Zr4Rh3Sc (P-62m)
functional: ML-r2SCAN
elastic constant (C12): 123 GPa

BiInSe₃ (P2₁/m), at 300 K
functional: ML-r2SCAN+rVV10
lattice thermal diffusivity: 0.76 mm²/s

Ho4Mg3Ni2 (P2/m)
functional: ML-r2SCAN
permittivity at 633 nm (ε2): 16.2

ordered Mg₀.₈Zn₀.₂Ga (P4/mmm)
functional: ML-r2SCAN
plasmonic quality −ε1/ε2 at 633 nm: 1.57

IrPSe (P2₁3)
functional: ML-r2SCAN
distance to the next conduction band: 0.34 eV

La₃Hf₂MgNi₁₂Sn₁₅ (P1̄)
functional: ML-r2SCAN
elastic constant (C44): 49.6 GPa

CsSrCl₃ (P2₁/c)
functional: ML-r2SCAN+rVV10 and r2SCAN
total infrared intensity: 620 km/mol

Ga₂S₃ (0 0 1) (Fddd)
functional: ML-r2SCAN
predicted gap at face: 1.99 eV

Ga₃AsTe₃ (Cm), at 300 K
functional: ML-r2SCAN+rVV10
lattice thermal conductivity: 5.5 W/(m K)

Mg2Cd2TeS3 (Pmn21)
functional: ML-r2SCAN+rVV10
cohesive energy: 3.36 eV/atom

MoRh3 on AlN(000-1)
functional: ML-r2SCAN with HSE06 band edges
remark: this method failed a lab check
hole barrier: 2.88 eV

Rb₃ErSi₃O₈(OH)₂ (P1̄)
functional: ML-r2SCAN shifted to the HSE06 gap
birefringence at 589 nm: 0.0176

Zr₅Zn₄In₂Co₆ (Imma)
functional: ML-r2SCAN
spin polarisation at Fermi level: -3 %

B₂O₃(011̄1)/Ag(111) interface
functional: ML-r2SCAN+rVV10
remark: this method failed a lab check
work of adhesion (at most twice the metal's surface energy): 0.337 J/m²

BaCo₃MnF₈ (C2)
functional: ML-r2SCAN+U shifted to the HSE06 gap
efficiency of an ideal solar cell 0.5 μm thick by direct absorption: 0.0 %

PrEuCuS₃ (Pnma), point defect Hᵢ, in the growth that favours it most
functional: ML-r2SCAN with HSE06 band edges
remark: further charges may be stable
formation energy with Fermi level at valence band top (charge +1): 0.71 eV